ML-HSE06 + spin-orbit coupling predicts that In0.25Ga0.75As/Al0.375Ga0.625As0.9375P0.0625 on GaAs(001) (remark: this method failed a lab check) has a band offset CBM(second layer) − CBM(first layer) of 0.58 eV.
ML-HSE06 + spin-orbit coupling gives the interface of In<sub>0.4375</sub>Al<sub>0.375</sub>Ga<sub>0.1875</sub>As with CdS, (001) orientation, at the in-plane lattice constant of GaAs (remark: this method failed a lab check) a band offset CBM(second layer) − CBM(first layer) of -0.62 eV.
ML-HSE06 + spin-orbit coupling predicts that the interface of CdSTe (Te content 31.25%) with Al<sub>0.4375</sub>Ga<sub>0.5625</sub>As<sub>0.0625</sub>Sb<sub>0.9375</sub>, (001) orientation, at the in-plane lattice constant of GaAs (remark: this method failed a lab check) has a band offset CBM(second layer) − CBM(first layer) of 0.66 eV.
ML-HSE06 + spin-orbit coupling gives the interface of AlGaAs (Al content 87.5%) with GaAsP (P content 75%), (001) orientation, at the in-plane lattice constant of ZnSe (remark: this method failed a lab check) a band offset CBM(second layer) − CBM(first layer) of 0.01 eV.
ML-HSE06 + spin-orbit coupling gives In0.4375Ga0.5625As/ZnSe0.5Te0.5 on InP(001) (remark: this method failed a lab check) a band offset CBM(second layer) − CBM(first layer) of 0.91 eV.
ML-HSE06 + spin-orbit coupling gives the interface of In<sub>0.0625</sub>Al<sub>0.1875</sub>Ga<sub>0.75</sub>As with In<sub>0.5</sub>Al<sub>0.5</sub>As<sub>0.1875</sub>P<sub>0.8125</sub>, (110) orientation, at the in-plane lattice constant of GaP (remark: this method failed a lab check) a band offset CBM(second layer) − CBM(first layer) of -0.28 eV.
ML-HSE06 + spin-orbit coupling gives the interface of ZnSe with Al<sub>0.25</sub>Ga<sub>0.75</sub>As<sub>0.5625</sub>Sb<sub>0.4375</sub>, (001) orientation, at the in-plane lattice constant of GaAs (remark: this method failed a lab check) a band offset CBM(second layer) − CBM(first layer) of 0.23 eV.
ML-HSE06 + spin-orbit coupling gives the interface of In<sub>0.375</sub>Ga<sub>0.625</sub>As<sub>0.125</sub>Sb<sub>0.875</sub> with InAsP (P content 25%), (001) orientation, at the in-plane lattice constant of In<sub>0.5625</sub>Al<sub>0.4375</sub>P (remark: this method failed a lab check) a band offset CBM(second layer) − CBM(first layer) of -0.44 eV.
ML-HSE06 + spin-orbit coupling gives the interface of InAlSb (In content 25%) with InGaAs (In content 50%), (001) orientation, at the in-plane lattice constant of GaSb (remark: this method failed a lab check) a band offset CBM(second layer) − CBM(first layer) of -1.29 eV.
ML-HSE06 + spin-orbit coupling gives the interface of InAlP (In content 81.25%) with InGaP (In content 31.25%), (001) orientation, at the in-plane lattice constant of In<sub>0.375</sub>Al<sub>0.625</sub>As (remark: this method failed a lab check) a band offset CBM(second layer) − CBM(first layer) of 0.01 eV.
ML-HSE06 + spin-orbit coupling gives the interface of SiGe (Ge content 90.625%) with InGaP (In content 62.5%), (110) orientation, at the in-plane lattice constant of GaAs (remark: this method failed a lab check) a band offset CBM(second layer) − CBM(first layer) of 0.14 eV.
ML-HSE06 + spin-orbit coupling gives the interface of ZnS with ZnSSe (Se content 31.25%), (001) orientation, at the in-plane lattice constant of GaAs (remark: this method failed a lab check) a band offset CBM(second layer) − CBM(first layer) of -0.03 eV.
ML-HSE06 + spin-orbit coupling predicts that the interface of InGaAs (In content 81.25%) with AlAsSb (Sb content 50%), (001) orientation, at the in-plane lattice constant of In<sub>0.75</sub>Al<sub>0.25</sub>As (remark: this method failed a lab check) has a band offset CBM(second layer) − CBM(first layer) of 1.04 eV.
ML-HSE06 + spin-orbit coupling gives the interface of InAlAs (In content 50%) with HgCdS (Hg content 31.25%), (001) orientation, at the in-plane lattice constant of In<sub>0.75</sub>Al<sub>0.25</sub>P (remark: this method failed a lab check) a band offset CBM(second layer) − CBM(first layer) of -0.91 eV.
ML-HSE06 + spin-orbit coupling predicts that the interface of GaAsSb (Sb content 43.75%) with Zn<sub>0.25</sub>Cd<sub>0.1875</sub>Mg<sub>0.5625</sub>S, (001) orientation, at the in-plane lattice constant of GaAs (remark: this method failed a lab check) has a band offset CBM(second layer) − CBM(first layer) of 0.05 eV.
ML-HSE06 + spin-orbit coupling predicts that the interface of Hg<sub>0.1875</sub>Zn<sub>0.5</sub>Mg<sub>0.3125</sub>S<sub>0.25</sub>Te<sub>0.75</sub> with Zn<sub>0.4375</sub>Cd<sub>0.3125</sub>Mg<sub>0.25</sub>Se, (110) orientation, at the in-plane lattice constant of Al<sub>0.0625</sub>Ga<sub>0.9375</sub>Sb (remark: this method failed a lab check) has a band offset CBM(second layer) − CBM(first layer) of -0.35 eV.
ML-HSE06 + spin-orbit coupling predicts that the interface of HgCdSe (Hg content 37.5%) with AlAsSb (Sb content 93.75%), (001) orientation, at the in-plane lattice constant of CdTe (remark: this method failed a lab check) has a band offset CBM(second layer) − CBM(first layer) of 1.36 eV.
ML-HSE06 + spin-orbit coupling gives the interface of Ge with In<sub>0.0625</sub>Al<sub>0.4375</sub>Ga<sub>0.5</sub>As, (001) orientation, at the in-plane lattice constant of In<sub>0.1875</sub>Ga<sub>0.8125</sub>P (remark: this method failed a lab check) a band offset CBM(second layer) − CBM(first layer) of 0.09 eV.
ML-HSE06 + spin-orbit coupling gives the interface of InAlN (In content 18.75%) with In<sub>0.125</sub>Al<sub>0.375</sub>Ga<sub>0.5</sub>N, (0001) orientation, at the in-plane lattice constant of GaN (remark: this method failed a lab check) a band offset CBM(second layer) − CBM(first layer) of -0.28 eV.
ML-HSE06 + spin-orbit coupling gives the interface of AlGaP (Al content 93.75%) with AlGaP (Al content 25%), (001) orientation, at the in-plane lattice constant of GaAs (remark: this method failed a lab check) a band offset CBM(second layer) − CBM(first layer) of 0.26 eV.
ML-HSE06 + spin-orbit coupling gives the interface of Hg<sub>0.625</sub>Cd<sub>0.375</sub>Se<sub>0.125</sub>Te<sub>0.875</sub> with HgCdTe (Hg content 50%), (001) orientation, at the in-plane lattice constant of CdS<sub>0.25</sub>Te<sub>0.75</sub> (remark: this method failed a lab check) a band offset CBM(second layer) − CBM(first layer) of 0.26 eV.
ML-HSE06 + spin-orbit coupling gives the interface of In<sub>0.125</sub>Al<sub>0.875</sub>As<sub>0.25</sub>Sb<sub>0.75</sub> with AlGaSb (Al content 25%), (001) orientation, at the in-plane lattice constant of In<sub>0.1875</sub>Al<sub>0.8125</sub>Sb (remark: this method failed a lab check) a band offset CBM(second layer) − CBM(first layer) of -0.25 eV.
ML-HSE06 + spin-orbit coupling gives the interface of GaAs with Al<sub>0.6875</sub>Ga<sub>0.3125</sub>As<sub>0.5625</sub>Sb<sub>0.4375</sub>, (001) orientation, at the in-plane lattice constant of InP (remark: this method failed a lab check) a band offset CBM(second layer) − CBM(first layer) of 0.74 eV.
ML-HSE06 + spin-orbit coupling predicts that AlAs/In0.5Al0.5As0.1875P0.8125 on GaAs(110) (remark: this method failed a lab check) has a band offset CBM(second layer) − CBM(first layer) of 0.02 eV.